{"compound": "monoclinic LaMgSn21PdRu9Pt", "space_group": "C2", "method": "ML-r2SCAN meta-GGA", "ΔE_f [eV/atom]": -0.27}
{"compound": "orthorhombic TiIrSi", "space_group": "Ima2", "system": "(110) slab", "method": "ML-r2SCAN meta-GGA", "E_surf [J m-2]": 2.25}
{"compound": "triclinic MgSe2O7", "space_group": "P-1", "method": "ML-r2SCAN meta-GGA", "elastic shear modulus [GPa]": 19.1}
{"compound": "amorphous Zn57Hf23Zr20 oxynitride with 11% N", "method": "ML-r2SCAN+rVV10", "remark": "a learned potential made the glass", "Young's modulus [GPa]": 115}
{"compound": "CdTaAsO6", "space_group": "Pna21", "system": "(310) surface", "method": "ML-r2SCAN meta-GGA", "ionisation energy [eV]": 7.17}
{"compound": "amorphous Ga0.49In0.47Si0.04O1.52", "method": "ML-r2SCAN+rVV10", "remark": "a learned potential made the glass", "per-atom formation energy [eV/atom]": -1.95}
{"compound": "amorphous Ga0.22As0.3S0.48", "method": "an ML model of a learned potential", "mass density (ρ) [g/cm3]": 3.52}
{"compound": "ZrNi2Si2 on Si(110)", "method": "ML-r2SCAN meta-GGA", "γ_int [J m-2]": 1.25}
{"compound": "copper containing dissolved germanium at 800 kelvin", "method": "ML-r2SCAN meta-GGA", "Gibbs energy of GB segregation [eV]": -0.38}
{"compound": "orthorhombic Ca3SiO", "space_group": "Imma", "system": "La atom occupying a Ca lattice site", "method": "ML-HSE06 hybrid DFT", "remark": "further charges may be stable", "ε(0/+) − E_v [eV]": 0.56}
{"compound": "monoclinic Ba6CeSi2N8", "space_group": "C2/c", "method": "ML-r2SCAN meta-GGA", "r2SCAN high-frequency relative permittivity": 6.70}
{"compound": "monoclinic K2Cu2As2S6", "space_group": "C2/m", "method": "ML-r2SCAN+rVV10", "hole effective mass m_h* [m_0]": 1.84}